Estimates for ideal, clean interfaces

Calculations on NiAl(110) bonded to TiSi(001) with ML-predicted r²SCAN+rVV10 (remark: this method has passed no lab check, and failed one on pairs that react) yield an interface separation energy of 2.83 J m-2.
Calculations on the bcc W(100)/HfH2(101) interface with ML-predicted r²SCAN+rVV10 yield a work of separation per unit area of 3.92 J m-2.
Calculations on Fm-3m NaH(100) on I4/mcm BaTe2(112) with ML-predicted r²SCAN+rVV10 yield a work of separation per unit area of 0.37 J m-2.
With ML-predicted r²SCAN+rVV10, we obtain for the Ta5Si3(101)/MoGe2(001) interface a work of separation per unit area of 3.88 J m-2.
Calculations on the V2C(010)/hexagonal BN(0001) interface with ML-predicted r²SCAN+rVV10 (remark: this method failed a lab check: work of separation) yield a work of separation per unit area of 1.06 J m-2.
With ML-predicted r²SCAN+rVV10, we obtain for the Ti(10-10)/NiF2(100) interface (remark: this method failed a lab check: work of separation) a work of separation per unit area of 1.9 J m-2.
Calculations on the LaZn5(11-21)/CsCuO(100) interface with ML-predicted r²SCAN+rVV10 (remark: this method failed a lab check: work of separation) yield a work of separation per unit area of 0.85 J m-2.
With ML-predicted r²SCAN+rVV10, we obtain for the ScSi(010)/Cu2ZnGeTe4(001) interface (remark: this method failed a lab check: work of separation) a work of separation per unit area of 1.82 J m-2.
With ML-predicted r²SCAN+rVV10, we obtain for the YGa2(0001)/PtAl(111) interface a work of separation per unit area of 4.15 J m-2.
With ML-predicted r²SCAN+rVV10, we obtain for Ni(001) bonded to Si-ended W5Si3(110) (remark: this method has passed no lab check, and failed one on pairs that react) an interface separation energy of 4.51 J m-2.
With ML-predicted r²SCAN+rVV10, we obtain for Fm-3m NaF(100) on P21/c La2SiO5(100) a work of separation per unit area of 0.77 J m-2.
With ML-predicted r²SCAN+rVV10, we obtain for the V8N(100)/Ti5Se4(100) interface a work of separation per unit area of 2.34 J m-2.
Calculations on R-3m PtTe(0001) on P42/nmc Nb4O5(201) with ML-predicted r²SCAN+rVV10 yield a work of separation per unit area of 1.13 J m-2.
Calculations on the Pt2Si(100)/WN(10-12) interface with ML-predicted r²SCAN+rVV10 yield a work of separation per unit area of 3.81 J m-2.
Calculations on the Ta(110)/BaNb4O6(100) interface with ML-predicted r²SCAN+rVV10 yield a work of separation per unit area of 3.55 J m-2.
With ML-predicted r²SCAN+rVV10, we obtain for the LaMg(111)/W5Si3(101) interface a work of separation per unit area of 2.95 J m-2.
With ML-predicted r²SCAN+rVV10, we obtain for the TaO2(100)/FeCo(110) interface a work of separation per unit area of 2.01 J m-2.
With ML-predicted r²SCAN+rVV10, we obtain for the KMgF3(110)/perovskite CaSnO3(100) interface a work of separation per unit area of 2.14 J m-2.
With ML-predicted r²SCAN+rVV10, we obtain for Sr(111) bonded to polar orthorhombic hafnia-type ZrO2(100) (remark: this method failed a lab check: a work of adhesion's change between two substrates) an interface separation energy of 1.47 J m-2.
Calculations on the YH2(111)/TaAs2(20-1) interface with ML-predicted r²SCAN+rVV10 yield a work of separation per unit area of 2.1 J m-2.
Calculations on the FeAl6(001)/In(110) interface with ML-predicted r²SCAN+rVV10 yield a work of separation per unit area of 1.65 J m-2.
Calculations on I41/amd Sn(101) on Pmmn Ag3Sn(021) with ML-predicted r²SCAN+rVV10 yield a work of separation per unit area of 1.29 J m-2.
With ML-predicted r²SCAN+rVV10, we obtain for the TmTl(110)/SiC(110) (F-43m) interface (remark: this method failed a lab check: work of separation) a work of separation per unit area of 2.74 J m-2.
With ML-predicted r²SCAN+rVV10, we obtain for the KTbS2(0001)/La2TiO5(001) interface a work of separation per unit area of 0.83 J m-2.
Calculations on the TaIr3(100)/NbGa3(101) interface with ML-predicted r²SCAN+rVV10 yield a work of separation per unit area of 4.43 J m-2.
With ML-predicted r²SCAN+rVV10, we obtain for the PtGe(101)/Sb2Te3(0001) interface (remark: this method failed a lab check: work of separation) a work of separation per unit area of 0.9 J m-2.
Calculations on the HfS2(0001)/rhombohedral GeTe(11-20) interface with ML-predicted r²SCAN+rVV10 yield a work of separation per unit area of 0.3 J m-2.
With ML-predicted r²SCAN+rVV10, we obtain for the Pd7Se4(100)/WC(10-11) interface a work of separation per unit area of 3.12 J m-2.
With ML-predicted r²SCAN+rVV10, we obtain for the NbSb2(001)/cubic LaAlO3(110) interface (remark: this method failed a lab check: work of separation) a work of separation per unit area of 1.96 J m-2.
Calculations on F-43m NiMnSb(100) on P42/mnm MoO2(100) with ML-predicted r²SCAN+rVV10 yield a work of separation per unit area of 1.75 J m-2.
With ML-predicted r²SCAN+rVV10, we obtain for the MnIr(110)/Be(10-10) interface a work of separation per unit area of 4.37 J m-2.
With ML-predicted r²SCAN+rVV10, we obtain for the Ti3InN(100)/V8N(110) interface a work of separation per unit area of 4.64 J m-2.